Estimates, from a fitted model

Each compound, then its ML-estimated longitudinal acoustic velocity [km/s]
Ti2GaC0.55As0.45 6.7
Ti2SbAlNi2 6.0
Ba2SnN 3.23
SiB0.0141P0.0009C1.017 12.1
ZrAg2Te2.85Se0.15 2.90
Li3.2Al1.8WO6 6.7
Be0.98Ga0.02 12.0
BaEuCdAs2 (Cmc2_1) 3.59